Sc2GaBi intermetallic (space group No. 63); ML-r2SCAN meta-GGA; bulk modulus K 69 GPa
Pd(001)–YPO4(100) interface; ML-r²SCAN+rVV10 (remark: this method failed a lab check); interfacial work of separation 0.9 J m⁻²